Surrogate-model predictions

Pm-3n Mo3Ge(111) on Pm-3m LaPb3(100) | ML-r2SCAN+rVV10 | work of separation 2.45 J/m²
F-43m zinc telluride (111)B on top of P-3m1 CaMg2As2(0001) | ML-r2SCAN+rVV10 | work of separation 0.62 J/m²
P6_3/mmc copper aluminum oxide (10-10) on top of Pnma strontium hafnate (010) | ML-r2SCAN+rVV10 | work of separation 1.12 J/m²
Pnma CaZrO3(100) on Fm-3m K2Te(110) | ML-r2SCAN+rVV10 | work of separation 0.83 J/m²
C2/c V2Se9(110) on top of Immm K2PtS2(011) | ML-r2SCAN+rVV10 | work of separation 0.37 J/m²
Zr(0001) on TaC(001) (rock salt structure) | ML-r2SCAN+rVV10 (remark: this method has passed no lab check, and failed one on pairs that react) | work of separation 3.45 J/m²
P6_422 tantalum disilicide (0001) on top of P-6m2 tungsten mononitride (10-12) | ML-r2SCAN+rVV10 | work of separation 4.42 J/m²
Fm-3m platinum(111) on top of I4/mcm titanium diantimonide (110) | ML-r2SCAN+rVV10 | work of separation 3.77 J/m²
P6_222 niobium digermanide (0001) on top of P-3m1 dititanium oxide (0001) | ML-r2SCAN+rVV10 | work of separation 4.72 J/m²
P6_3/mmc holmium(0001) on top of Fm-3m zirconium dodecaboride (100) | ML-r2SCAN+rVV10 | work of separation 4.13 J/m²
SrO-terminated strontium titanate (001) with a titanium nitride (001) overlayer | ML-r2SCAN+rVV10 (remark: this method failed a lab check: a work of adhesion's change between two substrates) | work of separation 0.79 J/m²
P42/mnm TiO2(100) on Cmc21 K2Se3(110) | ML-r2SCAN+rVV10 | work of separation 0.35 J/m²